{"formula": "Nb₂CS₂/1L h-BN contact", "xc": "ML-r2SCAN+rVV10 with HSE06 band edges", "remark": "this method failed a lab check", "Schottky barrier height for electrons [eV]": 4.0}
{"formula": "monolayer MoSSe (S side down) on Al(110)", "xc": "ML-r2SCAN+rVV10 with HSE06 band edges", "remark": "this method failed a lab check", "Schottky barrier height for electrons [eV]": 0.3}